compound, space group, system, theory, result
Th3MnSi5, Imma, (011) surface, ML-RPBE, DFT (RPBE) adsorption energy for S* -2.15 eV
NpCo2, R3m, (01-18) surface, ML-r2SCAN, E_ads of H₂O (r2SCAN) -0.70 eV
Nb4C2SbAs, P-6m2, (10-12) surface, ML-r2SCAN, Cl adsorption energy (r2SCAN) -2.51 eV
Ho₃ScAl₄Ni₂, Fm3̄m, (331) facet, ML-RPBE, DFT-RPBE CO adsorption energy -2.13 eV
PtIr₂, I4₁/amd, (116) facet, "ML-BEEF-vdW, on RPBE's structures", "ΔE_ads of H* (DFT, BEEF-vdW) -0.34 eV"
Ru5Pt4, I4/mmm, (101) surface, ML-RPBE, DFT (RPBE) adsorption energy for O* -0.07 eV
V₃Te₄, C2/m, (201̄) facet, an ML model of the study of adsorption in HSE06+D4 (starting from r2SCAN's structures), OH adsorption energy (HSE06+D4) -0.09 eV
RuAs, Pnma, (111) surface, ML-r2SCAN, F adsorption energy (r2SCAN) -0.44 eV
Lu3CuGe3, Imm2, (001) surface, an ML model of the study of adsorption in HSE06+D4 (starting from r2SCAN's structures), adsorption energy of oxygen from HSE06 with the D4 dispersion correction -1.52 eV
Ge₂AlN, I4₁md, (100) facet, ML-r2SCAN, E_ads of H₂O (r2SCAN) -0.92 eV
Y₂WO₄(TeO₃)₂, C2/c, (110) facet, ML-RPBE, DFT (RPBE) adsorption energy for H* 0.70 eV
Zr4Mo5, I4/m, (130) surface, an ML model of the study of adsorption in HSE06 (starting from r2SCAN's structures), energy of oxygen adsorption with the Heyd–Scuseria–Ernzerhof (HSE06) functional -2.90 eV
L12 GaNi₃, -, (111) facet, ML-RPBE, DFT (RPBE) adsorption energy for N* 0.20 eV
AgCdSbSe₄, I4̄, (001) facet, an ML model of the study of adsorption in HSE06 (starting from r2SCAN+rVV10's structures), energy of sulfur adsorption with the Heyd–Scuseria–Ernzerhof (HSE06) functional 0.75 eV
Fe2CO, I41/amd, (100) surface, ML-RPBE, DFT-RPBE OOH adsorption energy 3.43 eV
RhCu, P3̄m1, (0001) facet, ML-RPBE, DFT-RPBE OH adsorption energy 0.34 eV
Ca₂CuAu₃Al₄, P4̄m2, (113) facet, ML-r2SCAN, H adsorption energy (r2SCAN) -0.46 eV
GeP, I4mm, (110) surface, an ML model of the study of adsorption in HSE06 (starting from r2SCAN's structures), energy of hydrogen adsorption with the Heyd–Scuseria–Ernzerhof (HSE06) functional -0.24 eV
Pb₃Bi₂₄ThY₂₄S₄, R3m, (0001) facet, an ML model of the study of adsorption in HSE06 (starting from r2SCAN's structures), CO adsorption energy (HSE06) -0.77 eV
Si₁₁Pb₅O₃₂, Pmm2, (001) facet, ML-r2SCAN, E_ads of OOH (r2SCAN) 4.13 eV
La2GaBi, Cmcm, (130) surface, an ML model of the study of adsorption in HSE06 (starting from r2SCAN's structures), energy of oxygen adsorption with the Heyd–Scuseria–Ernzerhof (HSE06) functional -2.27 eV
Ba4GeTe3, P21/m, (101) surface, an ML model of the study of adsorption in HSE06+D4 (starting from r2SCAN's structures), CO adsorption energy (HSE06+D4) -1.01 eV
La₂MgRh₃Sb₄, P4̄m2, (110) facet, ML-r2SCAN, E_ads of CO (r2SCAN) -1.83 eV
PtCu₇, Fm3̄m, (111) facet, an ML model of the study of adsorption in HSE06+D4 (starting from r2SCAN's structures), adsorption energy of nitrogen from HSE06 with the D4 dispersion correction 1.18 eV
MoGa2, P6222, (11-21) surface, an ML model of the study of adsorption in HSE06+D4 (starting from r2SCAN's structures), OH adsorption energy (HSE06+D4) -0.77 eV
ErBiV₂O₈, I4̄m2, (100) facet, ML-r2SCAN, Cl adsorption energy (r2SCAN) 1.08 eV
Ti₈P₇SeN₉, P4/mmm, (001) facet, an ML model of the study of adsorption in HSE06 (starting from r2SCAN+rVV10's structures), energy of hydrogen adsorption with the Heyd–Scuseria–Ernzerhof (HSE06) functional -0.25 eV
Pt₅SnP, P4/mmm, (112) facet, an ML model of the study of adsorption in HSE06+D4 (starting from r2SCAN+rVV10's structures), CO adsorption energy (HSE06+D4) -1.84 eV
Y3AlO6, R-3, (11-23) surface, an ML model of the study of adsorption in HSE06 (starting from r2SCAN's structures), energy of hydrogen adsorption with the Heyd–Scuseria–Ernzerhof (HSE06) functional 0.34 eV
ZrVSi, P4/nmm, (001) surface, ML-RPBE, DFT-RPBE CO adsorption energy -1.81 eV
Pd₃S, Pm3̄n, (100) facet, ML-RPBE, DFT (RPBE) adsorption energy for O* 1.59 eV
NbPdP, Pnma, (010) facet, ML-RPBE, DFT (RPBE) adsorption energy for H* -0.46 eV